BaO (100)/BaGeO3 (001) stack by ML-r²SCAN+rVV10 with HSE06 band edges -> band offset VBM(BaO) − VBM(BaGeO3) 2.30 eV
Th7CdPdPb21 (space group P4/mmm) by ML-r²SCAN+rVV10 -> modulus of rigidity 22.4 GPa
La2O2(SeO3) (space group Aem2) by an ML model of an optimally tuned hybrid with spin-orbit coupling -> estimated bandgap energy 6.10 eV
single-layer MoSi2N4/PdBi2 interface by ML-r²SCAN+rVV10 -> unrelaxed interfacial cleavage energy 0.31 J m-2